Bi2MnTiO6 (space group Pm) by ML-r2SCAN+U → bulk modulus 65 GPa